Machine-learning estimates, not calculations

With ML-HSE06, we obtain for In occupying one C site next to an interstitial K atom in 4H-SiC [P63mc] a complex binding energy, In_C(-1) + K_i(+1) → In_C–K_i(0) of 0.83 eV.

With ML-HSE06, we obtain for the In_Hf-O_i complex in monoclinic HfO2 a binding energy of the complex formed via In_Hf(-1) + O_i(+1) → In_Hf–O_i(0) of 0.57 eV.